Values estimated by a neural network for known or invented materials.

According to ML-r2SCAN, Sc₂MgYLiS₆ (space group P3̄m1) has a cohesive energy of 5.09 eV/atom.

At the ML-r2SCAN+rVV10 level, MnSr₂As₂ (space group Ibam) shows a cohesive energy of 3.88 eV/atom.